# Properties predicted by machine learning for known or invented materials (not simulated directly)

Hg0.125Mg0.875S0.1875Se0.5Te0.3125/ZnxCd1−xSe (x = 0.0625) heterostructure, pseudomorphic on ZnTe(001)
functional: ML-HSE06+SOC
remark: this method failed a lab check
valence band lineup (Hg0.125Mg0.875S0.1875Se0.5Te0.3125 measured from Zn0.0625Cd0.9375Se): -0.05 eV

InxGa1−xP (x = 0.5)/AlxGa1−xAs (x = 0.25) heterostructure, pseudomorphic on Al0.1875Ga0.8125P(001)
functional: ML-HSE06+SOC
remark: this method failed a lab check
valence band lineup (In0.5Ga0.5P measured from Al0.25Ga0.75As): -0.36 eV

ZnxCd1−xSe (x = 0.1875)/GaAs1−xSbx (x = 0.3125) heterostructure, pseudomorphic on InAs(001)
functional: ML-HSE06+SOC
remark: this method failed a lab check
valence band lineup (Zn0.1875Cd0.8125Se measured from GaAs0.6875Sb0.3125): -1.22 eV

InxAl1−xSb (x = 0.5625)/InxAl1−xSb (x = 0.875) heterostructure, pseudomorphic on In0.75Al0.25Sb(001)
functional: ML-HSE06+SOC
remark: this method failed a lab check
valence band lineup (In0.5625Al0.4375Sb measured from In0.875Al0.125Sb): -0.12 eV

Si1−xGex (x = 0.9375)/Si heterostructure, pseudomorphic on Ge(110)
functional: ML-HSE06+SOC
remark: this method failed a lab check
valence band lineup (Si0.0625Ge0.9375 measured from Si): 0.53 eV

MgSe1−xTex (x = 0.875)/CdxMg1−xTe (x = 0.125) heterostructure, pseudomorphic on CdTe(001)
functional: ML-HSE06+SOC
remark: this method failed a lab check
valence band lineup (MgSe0.125Te0.875 measured from Cd0.125Mg0.875Te): -0.09 eV

InxGa1−xAs (x = 0.9375)/AlSb heterostructure, pseudomorphic on In0.0625Al0.9375Sb(001)
functional: ML-HSE06+SOC
remark: this method failed a lab check
valence band lineup (In0.9375Ga0.0625As measured from AlSb): -0.06 eV

InP/In0.25Al0.25Ga0.5As0.6875Sb0.3125 heterostructure, pseudomorphic on In0.375Ga0.625As(001)
functional: ML-HSE06+SOC
remark: this method failed a lab check
valence band lineup (InP measured from In0.25Al0.25Ga0.5As0.6875Sb0.3125): -0.69 eV

GaAs0.3125Sb0.6875/InP on InAs0.75Sb0.25(001)
functional: ML-HSE06+SOC
remark: this method failed a lab check
valence band lineup (GaAs0.3125Sb0.6875 measured from InP): 0.71 eV

In0.25Ga0.75As0.3125Sb0.6875/In0.375Al0.25Ga0.375P0.75Sb0.25 heterostructure, pseudomorphic on InAs(001)
functional: ML-HSE06+SOC
remark: this method failed a lab check
valence band lineup (In0.25Ga0.75As0.3125Sb0.6875 measured from In0.375Al0.25Ga0.375P0.75Sb0.25): 0.33 eV

Al0.5Ga0.5As0.625Sb0.375/ZnSe1−xTex (x = 0.625) heterostructure, pseudomorphic on MgS(001)
functional: ML-HSE06+SOC
remark: this method failed a lab check
valence band lineup (Al0.5Ga0.5As0.625Sb0.375 measured from ZnSe0.375Te0.625): 0.43 eV

InxGa1−xP (x = 0.8125)/InP heterostructure, pseudomorphic on InAs(110)
functional: ML-HSE06+SOC
remark: this method failed a lab check
valence band lineup (In0.8125Ga0.1875P measured from InP): 0.08 eV

In0.25Ga0.75Sb/Al0.125Ga0.875As0.75P0.25 on In0.875Al0.125As(001)
functional: ML-HSE06+SOC
remark: this method failed a lab check
valence band lineup (In0.25Ga0.75Sb measured from Al0.125Ga0.875As0.75P0.25): 0.58 eV

InxAl1−xP (x = 0.875)/InAs1−xSbx (x = 0.625) heterostructure, pseudomorphic on InP(001)
functional: ML-HSE06+SOC
remark: this method failed a lab check
valence band lineup (In0.875Al0.125P measured from InAs0.375Sb0.625): -1.30 eV

GaAs1−xPx (x = 0.5625)/GaAs1−xPx (x = 0.8125) heterostructure, pseudomorphic on InAs(001)
functional: ML-HSE06+SOC
remark: this method failed a lab check
valence band lineup (GaAs0.4375P0.5625 measured from GaAs0.1875P0.8125): 0.05 eV

AlxGa1−xSb (x = 0.9375)/Al0.625Ga0.375As0.0625Sb0.9375 heterostructure, pseudomorphic on GaSb(110)
functional: ML-HSE06+SOC
remark: this method failed a lab check
valence band lineup (Al0.9375Ga0.0625Sb measured from Al0.625Ga0.375As0.0625Sb0.9375): -0.09 eV

In0.5Al0.1875Ga0.3125As/In0.125Al0.875As0.625Sb0.375 heterostructure, pseudomorphic on InP(001)
functional: ML-HSE06+SOC
remark: this method failed a lab check
valence band lineup (In0.5Al0.1875Ga0.3125As measured from In0.125Al0.875As0.625Sb0.375): -0.08 eV

Si0.59375Ge0.34375Sn0.0625/Si heterostructure, pseudomorphic on Ge(001)
functional: ML-HSE06+SOC
remark: this method failed a lab check
valence band lineup (Si0.59375Ge0.34375Sn0.0625 measured from Si): 0.20 eV

In0.1875Al0.8125As0.6875P0.3125/InxAl1−xAs (x = 0.5625) heterostructure, pseudomorphic on InP(001)
functional: ML-HSE06+SOC
remark: this method failed a lab check
valence band lineup (In0.1875Al0.8125As0.6875P0.3125 measured from In0.5625Al0.4375As): -0.16 eV

AlxGa1−xSb (x = 0.875)/In0.4375Al0.5Ga0.0625As0.1875Sb0.8125 heterostructure, pseudomorphic on GaSb(001)
functional: ML-HSE06+SOC
remark: this method failed a lab check
valence band lineup (Al0.875Ga0.125Sb measured from In0.4375Al0.5Ga0.0625As0.1875Sb0.8125): -0.15 eV

AlxGa1−xAs (x = 0.6875)/GaSb heterostructure, pseudomorphic on In0.1875Ga0.8125Sb(001)
functional: ML-HSE06+SOC
remark: this method failed a lab check
valence band lineup (Al0.6875Ga0.3125As measured from GaSb): -0.57 eV

InxAl1−xAs (x = 0.5)/GaAs heterostructure, pseudomorphic on GaAs0.375P0.625(001)
functional: ML-HSE06+SOC
remark: this method failed a lab check
valence band lineup (In0.5Al0.5As measured from GaAs): -0.10 eV

In0.9375Al0.0625As0.8125Sb0.1875/InP heterostructure, pseudomorphic on GaAs(001)
functional: ML-HSE06+SOC
remark: this method failed a lab check
valence band lineup (In0.9375Al0.0625As0.8125Sb0.1875 measured from InP): 0.88 eV

ZnTe/CdS1−xSex (x = 0.75) heterostructure, pseudomorphic on InAs(110)
functional: ML-HSE06+SOC
remark: this method failed a lab check
valence band lineup (ZnTe measured from CdS0.25Se0.75): 0.89 eV

InxGa1−xAs (x = 0.125)/Al0.875Ga0.125As0.8125Sb0.1875 heterostructure, pseudomorphic on GaAs(001)
functional: ML-HSE06+SOC
remark: this method failed a lab check
valence band lineup (In0.125Ga0.875As measured from Al0.875Ga0.125As0.8125Sb0.1875): 0.19 eV

GaAs0.25Sb0.75/GaAs0.125Sb0.875 on In0.77Ga0.23P(110)
functional: ML-HSE06+SOC
remark: this method failed a lab check
valence band lineup (GaAs0.25Sb0.75 measured from GaAs0.125Sb0.875): -0.12 eV

In0.1875Ga0.8125As0.5P0.5/AlAs heterostructure, pseudomorphic on GaAs(001)
functional: ML-HSE06+SOC
remark: this method failed a lab check
valence band lineup (In0.1875Ga0.8125As0.5P0.5 measured from AlAs): 0.38 eV

In0.125Ga0.875As0.9375Sb0.0625/In0.5625Al0.1875Ga0.25P heterostructure, pseudomorphic on In0.6875Al0.3125P(001)
functional: ML-HSE06+SOC
remark: this method failed a lab check
valence band lineup (In0.125Ga0.875As0.9375Sb0.0625 measured from In0.5625Al0.1875Ga0.25P): 0.62 eV

InAs/In0.6875Al0.1875Ga0.125As heterostructure, pseudomorphic on AlAs(001)
functional: ML-HSE06+SOC
remark: this method failed a lab check
valence band lineup (InAs measured from In0.6875Al0.1875Ga0.125As): 0.20 eV

InxGa1−xAs (x = 0.875)/InxGa1−xP (x = 0.8125) heterostructure, pseudomorphic on GaAs0.875Sb0.125(001)
functional: ML-HSE06+SOC
remark: this method failed a lab check
valence band lineup (In0.875Ga0.125As measured from In0.8125Ga0.1875P): 0.65 eV

InP1−xSbx (x = 0.4375)/InxAl1−xSb (x = 0.1875) heterostructure, pseudomorphic on InAs(001)
functional: ML-HSE06+SOC
remark: this method failed a lab check
valence band lineup (InP0.5625Sb0.4375 measured from In0.1875Al0.8125Sb): -0.12 eV

Ge/AlP heterostructure, pseudomorphic on GaAs(001)
functional: ML-HSE06+SOC
remark: this method failed a lab check
valence band lineup (Ge measured from AlP): 1.54 eV